ML estimates for materials that may not exist:

## Ba0.5Ca0.5Zr0.75Sn0.25O3/Pb0.5Ba0.5HfO3 heterojunction on a (001) SrHf0.25Ti0.75O3 substrate
an ML model of a dielectric-dependent hybrid + SOC results
remark: this method failed a lab check
band offset CBM(Ba0.5Pb0.5HfO3) − CBM(Ba0.5Ca0.5Zr0.75Sn0.25O3): -1.0 eV

## BCsSe3Sn (space group C2/m)
ML-r2SCAN+rVV10 results
ΔEf: -0.7 eV/atom

## K3RbTe2 (space group P-4m2), (100)-oriented surface, from the bulk band edges
ML-HSE06 results
valence band maximum below the vacuum level: 3.9 eV

## ErH2 on GaSb(100)
ML-r2SCAN with HSE06 band edges results
remark: this method failed a lab check; 4f levels left out
Schottky barrier to the conduction band: 0.1 eV

## Ge/Si0.4375Ge0.5Sn0.0625 heterojunction on a (110) GaAs substrate
ML-HSE06 + SOC results
remark: this method failed a lab check
band offset VBM(Ge) − VBM(Si0.4375Ge0.5Sn0.0625): 0.2 eV

## Au3BaGaS4 (space group Pnna)
ML-GW (G₀W₀@HSE06) results
estimated band-gap energy: 3.1 eV

## Sc in the Al matrix (T = 550 K)
ML-r²SCAN results
ΔG_seg at grain boundaries: -0.4 eV

## AlMo4N3 (space group P63/mmc)
ML-r²SCAN results
electrical resistivity at 300 K: 58 μΩ-cm